Surrogate-model predictions

compound & space group & system & theory & remark & result \\
\hline
C-type O$_3$Y$_2$ & - & Ge$_{\mathrm{Y}}$–Li$_{\mathrm{i}}$ & ML-HSE06 & shallow levels aren't counted & (2+/0) transition level below the conduction band 2.25 eV \\
θ-Al$_2$O$_3$ & C2/m, #12 & Sb$_{\mathrm{Al}}$–Y$_{\mathrm{Al}}$ & ML-HSE06 & shallow levels aren't counted & (2+/0) transition level below the conduction band 2.82 eV \\
2H-Se$_2$W & P6$_3$/mmc, #194 & B$_{\mathrm{W}}$–Zn$_{\mathrm{W}}$ & estimated HSE06 & shallow levels aren't counted & (2-/3-) triple acceptor level below the conduction band 0.28 eV \\
h-BN & - & As$_{\mathrm{N}}$–Cd$_{\mathrm{B}}$ & surrogate HSE06 & shallow levels aren't counted & (0/1-) acceptor level below the conduction band 2.22 eV \\
low quartz (O$_2$Si) & - & As$_{\mathrm{Si}}$–Li$_{\mathrm{Si}}$ & surrogate HSE06 & shallow levels aren't counted & (0/1-) acceptor level below the conduction band 4.93 eV \\
monoclinic HfO$_2$ & - & Sn$_{\mathrm{Hf}}$–Na$_{\mathrm{i}}$ & ML-HSE06 & shallow levels aren't counted & (1+/1-) transition level below the conduction band 1.43 eV \\
monoclinic O$_2$Zr & - & F$_{\mathrm{O}}$–W$_{\mathrm{Zr}}$ & surrogate HSE06 & shallow levels aren't counted & (0/1-) acceptor level below the conduction band 0.16 eV \\
α-BeO & - & Hf$_{\mathrm{Be}}$–La$_{\mathrm{Be}}$ & ML-HSE06 & shallow levels aren't counted & (3+/2+) triple donor level below the conduction band 3.79 eV \\
4H-CSi & - & Hf$_{\mathrm{Si}}$–Zn$_{\mathrm{C}}$ & estimated HSE06 & shallow levels aren't counted & (1-/2-) double acceptor level below the conduction band 1.12 eV \\
wurtzite OZn & - & F$_{\mathrm{O}}$–Ge$_{\mathrm{Zn}}$ & ML-estimated HSE06 & shallow levels aren't counted & (3+/1+) transition level below the conduction band 1.01 eV \\
tetragonal SrTiO3 & I4/mcm & interstitial K next to interstitial N & ML-HSE06 & shallow levels aren't counted & (4+/3+) transition level below the conduction band 2.64 eV \\
cuprite (Cu$_2$O) & - & Li$_{\mathrm{Cu}}$–Zr$_{\mathrm{Cu}}$ & ML-predicted HSE06 & shallow levels aren't counted & donor ionization energy (1+/0) 0.3 eV \\